# Surrogate-model predictions (not calculations)

Within ML-HSEsol, Rb$_{4}$LiSn$_{8}$TeBr$_{3}$Cl$_{16}$ (#1) is found to have an optical permittivity ε$_{opt}$ of 3.96.

Cs$_{7}$F$_{15}$Fe$_{4}$ (P2$_{1}$/c, monoclinic) was studied in ML-HSE, where its optical permittivity ε$_{opt}$ equals 2.30.

CrCu$_{2}$GaS$_{4}$ (I$\bar{4}$, tetragonal) was studied in ML-r²SCAN, where its ion-clamped dielectric constant (r²SCAN) equals 9.8.

Within ML-r²SCAN and HSE06, AuKO$_{2}$ (C2/c, monoclinic) is found to have an optical permittivity ε$_{opt}$ of 3.72.

LaO$_{26}$Pd$_{7}$Pr$_{7}$ (Fdd2, orthorhombic) was studied in ML-HSE, where its optical permittivity ε$_{opt}$ equals 6.44.

Ag$_{2}$F$_{4}$Zn (Cmmm, orthorhombic) was studied in ML-HSE, where its optical permittivity ε$_{opt}$ equals 2.57.

LuFeO3 (P63/mmc) was studied in ML-HSE, where its optical permittivity ε$_{opt}$ equals 4.55.

Li$_{2}$S$_{6}$SiTl$_{2}$ (Cc, monoclinic) was studied in ML-r²SCAN, where its optical permittivity ε$_{opt}$ equals 5.69.